CaF<sub>2</sub>(111)/Ba<sub>2</sub>ZnO<sub>3</sub>(010) interface, fit 2 / ML-r2SCAN+rVV10 with HSE06 band edges / valence-band edge of the film above that of the substrate -5.81 eV
RbRaAs (space group P63/mmc), (10-10) surface / ML-r²SCAN / ionization energy 1.98 eV